Approximate values from a learned model for possibly hypothetical materials:

We ran ML-r²SCAN+rVV10 on Br12 Sc7 Tc1 in R-3 and found that its hole mass is 3.4 m_e.